Q: What does ML-r²SCAN give for LaNi₃Ag₁₄Ge₂Pd₆ (space group Fmm2)?
A: The imaginary dielectric function ε2 (interband only) at 3 eV is 9.8.